# Output of a DFT surrogate for possibly hypothetical materials

Crystal  Symmetry  Functional  Result
manganese indium fluoride MnInF3  No. 15  ML-HSE06  optical permittivity ε_opt 3.39
BaDy2O4  Pnma  ML-r²SCAN  optical permittivity ε_opt 4.04
lithium calcium lead fluoride Li2CaPbF8  No. 82  ML-HSE06, on the structure from r2SCANh  electronic contribution to the relative permittivity at the HSE06 level 2.28
As2 O1 Sr4  No. 139  ML-r²SCAN  ε_∞ (r2SCAN) 6.70
CdZnSiSe4  I-4  ML-r²SCAN  ε_∞ (r2SCAN) 6.19
calcium bismuth zirconium oxide CaBi2ZrO6  No. 146  ML-r²SCAN  ε_∞ (r2SCAN) 5.06
Ge2 O4 Ti1  No. 14  ML-HSE06  optical permittivity ε_opt 5.04
Sr2Na2SeTeCl2  P4/nmm  ML-r²SCAN  ε_∞ (r2SCAN) 3.83
bismuth holmium telluride BiHo7Te12  No. 12  ML-r2SCAN and r2SCAN+rVV10  optical permittivity ε_opt 9.1
Ca2 Ga2 Ge1 O7  No. 4  ML-HSE06, on the structure from r2SCAN  electronic contribution to the relative permittivity at the HSE06 level 3.02
Tb3IrO6  R-3  ML-HSE06  optical permittivity ε_opt 4.21
Cs1 F5 Si1  No. 44  ML-r2SCAN and HSE06  optical permittivity ε_opt 1.86